Learned estimates of DFT results:

[ML-r²SCAN] Li2MgZrO4 (I-4m2, #119): K_0 = 131 GPa
[ML-r2SCAN+rVV10] K3Li2CeP11 (R3, #146): K_0 = 23.6 GPa
[ML-r2SCAN with HSE06 band edges] tetragonal yttrium pyrogermanate, O monovacancy (V(O)), in the growth that favours it most (remark: further charges may be stable): defect formation energy with E_F halfway between the VBM and CBM = 0.72 eV
[ML-r2SCAN with HSE06's shift] amorphous 47.8La2O3·29.2Al2O3·23SiO2 (remark: a learned potential made the glass; this method failed a lab check): predicted E_g (Tauc) = 5.73 eV
[ML-r²SCAN] InSb5O12 (Fmm2, #42): electron effective mass m* = 0.68 mₑ
[ML-r²SCAN] LaTa5TiSi14 (Pbam): plasma frequency = 2.63 eV
[ML-r2SCAN+rVV10 with HSE06 band edges] PtSe2(0001)/Ba3In2O6(001) interface (remark: this method failed a lab check): E_c − E_F at the interface = 1.18 eV
[ML-r²SCAN] Bi3Cu/a-ZrO2 stack (remark: a learned potential made the glass): rigid work of separation = 0.17 J m-2
[ML-r²SCAN] SrPd4Sn4 (I4/m): heat of formation = -0.54 eV/atom
[ML-PBEsol+U] Ba2Ag2NiF12 (P-1, #2): ion-clamped dielectric constant = 3.60
[ML-r²SCAN] RbHB2P2O9(100) surface (P-1, #2), from the bulk band edges: VBM depth below vacuum = 7.90 eV
[ML-r2SCAN+rVV10 with HSE06 band edges] Pd(001)/ZrSiO4(100) (zircon structure): E_c − E_F at the interface = 2.55 eV
[ML-r2SCAN+rVV10] Li3RhF6 (R-3m, #166): heat of formation = -2.65 eV/atom
[ML-r²SCAN] Ni2In (P6_3/mmc, #194), Ni–In antisite pair, charge: 0: site-exchange energy for two neighboring atoms = 1.22 eV
[ML-r2SCAN+rVV10 with HSE06 band edges] monolayer ZrS3 on PdTe2 (remark: this method failed a lab check): E_c − E_F at the interface = 0.25 eV
[ML-r2SCAN+rVV10] Os(0001) on ZnAl2O4(001) (spinel structure) (remark: this method failed a lab check): interfacial cleavage energy = 1.09 J m-2